ML estimates for materials that may not exist (not simulated directly).

Formula & Symmetry & System & Functional & Result \\
\hline
S2Au5 & C2/c & (100) surface & ML-r2SCAN meta-GGA & work function 5.38 eV \\
Cu5Bi3IrO13 & No. 74 & - & ML-r2SCAN meta-GGA & Drude plasma energy ħΩ_p 1.14 eV \\